Na(110)/corundum-structured Al<sub>2</sub>O<sub>3</sub>(11−20) | ML-r2SCAN+rVV10 (remark: this method failed a lab check) | work of interfacial separation per unit area 0.78 J m⁻²
MnWO3F2 (Cmcm) | ML-r2SCAN+U | ΔH<sub>f</sub> -2.51 eV per atom
ordered Hg<sub>0.125</sub>Zn<sub>0.875</sub>Se<sub>0.5</sub>S<sub>0.5</sub> (P-42m) | ML-DFT-HSE06 | estimated energy gap 2.23 eV
NbPtSi/Si(111) metal-semiconductor junction | ML-DFT-r2SCAN | interface energy per unit area 0.91 J m⁻²
Cd<sub>4</sub>BeSe<sub>5</sub> (I-4), Be<sub>i</sub> center | ML-DFT-HSE06 (remark: further charges may be stable) | trap level E<sub>t</sub> − E<sub>v</sub> (1+/0) 1.99 eV
a-Bi$_2$O$_3$-Ta$_2$O$_5$-La$_2$O$_3$ (29 mol% Ta$_2$O$_5$ and 28 mol% La$_2$O$_3$, balance Bi$_2$O$_3$) | ML-r2SCAN+rVV10 (remark: a learned potential made the glass) | Young's modulus E 63 GPa
Na<sub>2</sub>MnO<sub>3</sub> (R-3c) | ML-DFT-HSE06 | ion-clamped dielectric constant 4.20
Hf<sub>2</sub>TiSe<sub>6</sub> (Pbcn) | ML-r2SCAN, quasi-harmonic to first order | α<sub>V</sub>/3 at 300 K (r2SCAN) 13.5 ppm/°C
AgAuV<sub>2</sub>S<sub>4</sub> (P-3m1) | ML-DD-RSH-CAM with spin-orbit coupling | estimated energy gap 0.88 eV
Li<sub>3</sub>Zr<sub>3</sub>Bi<sub>3</sub>Pd<sub>2</sub> (C2) | ML-DFT-r2SCAN | ΔH<sub>f</sub> -0.60 eV per atom
Al2Si2O7 (P21/c), Al on Si's site | ML-DFT-HSE06 (remark: further charges may be stable) | trap level E<sub>t</sub> − E<sub>v</sub> (1+/0) 0.11 eV
MgP<sub>2</sub> (Cmc2<sub>1</sub>) | ML-DFT-r2SCAN | static k value 10.5
ordered MgBr<sub>0.5</sub>Cl<sub>1.5</sub> (R-3m), O<sub>Cl</sub> center | ML-DFT-HSE06 (remark: further charges may be stable) | trap level E<sub>t</sub> − E<sub>v</sub> (1+/0) 1.33 eV
Ba<sub>3</sub>SrFeCo<sub>3</sub>Cl<sub>4</sub>O<sub>8</sub> (C2/m) | ML-DFT-HSE06 | estimated energy gap 2.79 eV
cubic Ge(110) with an orthorhombic ZnGeN<sub>2</sub>(010) overlayer | ML-r2SCAN+rVV10 (remark: this method failed a lab check) | interface separation energy 1.85 J m⁻²
Ca<sub>2</sub>CoSbO<sub>7</sub> (P-1) | ML-DFT-r2SCAN | bulk modulus B 121 GPa